About these data: all values are estimated by a machine-learned model of the named method and are neither calculated nor measured. Some random noise has been added.

Next is aluminum at a site normally held by Si at the junction of a-Tm₀.₇Al₀.₃O₀.₉₁N₀.₃₉ and SiGe₃ (001) (remark: an idealized interface; a learned potential made the glass), where ML-estimated r²SCAN puts the solute segregation energy (energy with the dopant at its preferred interface site less that with it in the semiconductor) at 0.1 eV.
Entry for the ZrW₂/Si (100) interface with an extra gold atom between lattice sites (remark: an idealized interface): ML-estimated r²SCAN segregation energy per atom (most stable interface position minus a position inside the semiconductor) = -2.9 eV.
Our ML-estimated r²SCAN estimate of the interfacial dopant segregation energy for the vanadium interstitial placed at the a-Sc₀.₉Hf₀.₁O₁.₅₅-on-Si (100) interface (remark: an idealized interface; a learned potential made the glass) is -0.70 eV.
ML-estimated r²SCAN best-site segregation energy for one tin atom in place of a host Ge atom at the plane of contact between Ca (fcc) and Ge (100) (remark: an idealized interface): about -0.3 eV.
This section concerns the palladium interstitial at the buried interface of RhSi-covered Ge (100) (remark: an idealized interface), whose segregation energy per dopant atom in ML-estimated r²SCAN is -1.98 eV.
For interstitial scandium at the Gd₅Si₃/Si (111) interface (remark: an idealized interface), we find the ML-estimated r²SCAN bulk-to-interface transfer energy (dopant energy at the best interface site minus that in the semiconductor) to be about -2.29 eV.
The ML-estimated r²SCAN number for the minimum segregation energy (interface minus semiconductor interior, at the most favourable site) of an interstitial platinum atom at the interface that Si (100) forms with Hf₄CuSi₄ (remark: an idealized interface) is -2.6 eV.
ML-estimated r²SCAN | one ruthenium atom in an interstitial position at the junction of V₃Pt and Si (111) (remark: an idealized interface) | minimum segregation energy (interface minus semiconductor interior, at the most favourable site) | -2.2 eV
